Estimated by a model fitted to DFT

{"formula": "ZnO", "sg": "P63mc", "case": "Mn migration by the interstitial mechanism, wurtzite, charge +4", "xc": "ML-r2SCAN", "diffusion barrier [eV]": 1.27}